Machine-learning estimates, not calculations

- orthorhombic BeSiN$_2$(100) with an orthorhombic InBr(010) overlayer: estimated r²SCAN+rVV10 interfacial work of separation 1.11 J/m²
- P-3m1 TiS2(0001) on Cmcm BaZnOS(110): estimated r²SCAN+rVV10 interfacial work of separation 0.6 J/m²
- rutile IrO$_2$(110) with a tetragonal MoSi$_2$(001) overlayer: estimated r²SCAN+rVV10 interfacial work of separation 4.14 J/m²
- trigonal BaMg$_2$As$_2$(10$\bar{1}$1) with a δ-NbN(100) overlayer: estimated r²SCAN+rVV10 (remark: this method failed a lab check: work of separation) interfacial work of separation 0.9 J/m²
- hexagonal K$_3$P(10$\bar{1}$0) with an α-CdP$_2$(110) overlayer: estimated r²SCAN+rVV10 interfacial work of separation 0.9 J/m²
- tetragonal BiOF(001) with a tetragonal Ta$_2$Ni(211) overlayer: estimated r²SCAN+rVV10 (remark: this method failed a lab check: work of separation) interfacial work of separation 1.65 J/m²
- cubic YZn(110) with a bcc Li(110) overlayer: estimated r²SCAN+rVV10 interfacial work of separation 1.49 J/m²
- rhombohedral InF$_3$(0001) with a cubic C(111) overlayer: estimated r²SCAN+rVV10 interfacial work of separation 0.8 J/m²
- c-BN(111)A with a fcc Al(111) overlayer: estimated r²SCAN+rVV10 (remark: this method failed a lab check: work of separation) interfacial work of separation 3.4 J/m²
- rutile IrO$_2$(101) with a hexagonal WC(10$\bar{1}$0) overlayer: estimated r²SCAN+rVV10 interfacial work of separation 3.16 J/m²
- hexagonal Tc(0001) with a trigonal TiTe$_2$(0001) overlayer: estimated r²SCAN+rVV10 interfacial work of separation 1.7 J/m²
- orthorhombic SrCO$_3$(100) with a hcp Os(10$\bar{1}$1) overlayer: estimated r²SCAN+rVV10 (remark: this method failed a lab check: work of separation) interfacial work of separation 1.09 J/m²
- hexagonal Ti$_5$Si$_3$(10$\bar{1}$0) with a CaCu5-type YCo$_5$(10$\bar{1}$0) overlayer: estimated r²SCAN+rVV10 interfacial work of separation 4.89 J/m²
- cubic LaPd$_3$(100) with a cubic TiRu(100) overlayer: estimated r²SCAN+rVV10 interfacial work of separation 5.17 J/m²
- rhombohedral Ca$_2$PI(0001) with a monoclinic MgGeO$_3$(110) overlayer: estimated r²SCAN+rVV10 interfacial work of separation 0.25 J/m²
- tetragonal InGaAs$_2$(001) [zincblende (100)] with a hexagonal InN(11$\bar{2}$0) overlayer: estimated r²SCAN+rVV10 interfacial work of separation 1.65 J/m²